Machine-learning estimates, not calculations

According to ML-HSE06, a Sn–Ag defect pair (Sn_{In}–Ag_{Ga}) in ZnGaInO₄ [P2/m, no. 10] (modeled as an ordered alloy) has a binding energy E_b ((Ag_{Ga}-Sn_{In})× from Ag_{Ga}′ + Sn_{In}•, energy released on pairing) of 0.43 eV. According to ML-predicted HSE06, a Te–Ag defect pair (Te_{Se}–Ag_{W}) in 2H-WSe₂ has a binding energy E_b (E_F = E_v + E_g/2, energy released on pairing) of 0.28 eV. According to surrogate HSE06, a Li–Si defect pair (Liᵢ–Si_{In}) in zincblende InP [F4̄3m, no. 216] has a binding energy E_b ((Si_{In}-Liᵢ)•• from Si_{In}• + Liᵢ•, energy released on pairing) of -0.4 eV. According to ML-HSE06, a F–As defect pair (F_{O}–As_{O}) in anatase (TiO₂) has a binding energy E_b (Fermi level at the host's own trapped hole's level, energy released on pairing) of -0.69 eV. At the ML-predicted HSE06 level, a Zr–La defect pair (Zr_{Cd}–La_{Cd}) in zincblende CdTe [F4̄3m, no. 216] shows a binding energy E_b ((La_{Cd}-Zr_{Cd})••• from La_{Cd}• + Zr_{Cd}••, energy released on pairing) of -0.45 eV. At the ML-HSE06 level, a H–Fe defect pair (Hᵢ–Feᵢ) in zincblende SiGe (modeled as an ordered alloy) shows a binding energy E_b (p-type limit, E_F = E_v, energy released on pairing) of 0.08 eV. According to surrogate HSE06, a Li–C defect pair (Liᵢ–Cᵢ) in diamond cubic Si [Fd3̄m, no. 227] has a binding energy E_b (E_F = E_v + E_g/2, energy released on pairing) of 0.76 eV. According to estimated HSE06, a Nb–C defect pair (Nb_{Ga}–C_{O}) in β-Ga₂O₃ has a binding energy E_b ((C_{O}-Nb_{Ga})× from C_{O}× + Nb_{Ga}×, energy released on pairing) of 1.51 eV.